Estimates, from a fitted model

For each compound: ML-estimated enthalpy of formation ΔH_f [eV/atom]; ML-estimated total thermal conductivity [W/(m K)]; ML-estimated α_L [×10⁻⁶ K⁻¹]; ML-estimated highest zone-centre phonon frequency [cm-1]
Nb0.9P0.1N0.98 -1.18 13 7.4 674
RuY -0.36 69 10.3 199
cesium tetrafluorobromate -1.71 0.57 45.2 547
AsPd -0.40 19 13.7 229
NiInGd -0.53 12 14.3 203
TmGe3Ir3Au -0.55 8 10.1 287
Ag2Mg -0.15 190 23.2 216
TlBMo (#63) -0.03 21 10.2 713
Cd2MnNa2Rb2Cl10 -1.79 0.69 28.3 291
Sb3Se4 -0.25 0.9 19.8 218
Al4CS4 -1.10 5.5 6.5 656
NaAgS -0.70 0.9 26.6 239
CdCs2F6 -2.29 1.1 27.9 466
Zr5Ga3 -0.59 5.2 10.1 265
Cl6K2LiY -2.43 1.0 32.4 305
PdSrF4 -2.86 2.3 14.0 503
B7Br11O5 -1.27 2.1 29.1 1463
Cs2B4O7 (#2) -2.62 2.2 20.6 1546
HoBSe -1.35 14 10.0 650
sulfur tetrachloride -0.30 1.3 38.0 533
Pb0.85Sr0.15F4 -2.05 1.2 20.7 589
Zr0.23Nb0.77 -0.06 19 8.3 212
HN3 0.43 3.2 46.6 3565
InLi3As2 -0.69 4.5 17.8 350
PtGe3 -0.24 12 12.4 241
HgInSm3O7 -2.84 1.9 9.4 634
AlTaH2O5 -2.53 3.0 8.9 2312
LiSe -1.04 1.6 26.5 362
AuGe -0.01 38 15.5 202
CoTiS3 -1.07 2.8 15.3 382
Co7C3 0.09 9 10.4 694
CuSb -0.03 37 16.6 188